1. monoclinic Na₇Ti₁₁O₂₄ in #12: ML-r²SCAN shear modulus 52 GPa
2. hexagonal VHf₃N₄ in #187: ML-r²SCAN shear modulus 171 GPa
3. tetragonal Ti₄Co₂CuIr₂Se₁₅ in #115: ML-r²SCAN+rVV10 shear modulus 23.7 GPa
4. rhombohedral Ba₆RhPd₂Ag in #146: ML-r²SCAN shear modulus 8.6 GPa
5. Co14H28ZnN6O4S2 in P-1: ML-r²SCAN+rVV10 shear modulus 13.8 GPa
6. V10Ga3Sb3 in R-3m: ML-r²SCAN+rVV10 shear modulus 76 GPa
7. rhombohedral Zr₂Mn₃Cu in #166: ML-r²SCAN shear modulus 68 GPa
8. rhombohedral Co₄AlSi₃ in #146: ML-r²SCAN shear modulus 125 GPa